Properties predicted by machine learning (not first-principles results)

With ML-r2SCAN, we obtain for a neutral vacant N site in Hf6Au2N (space group Fm-3m) (in the nitrogen-rich limit) a formation enthalpy of 4.13 eV. With ML-r2SCAN+rVV10, we obtain for a neutral vacant Sr site in Sr8Bi5Cl (space group I-4) (in the strontium-rich limit) a formation enthalpy of 2.95 eV.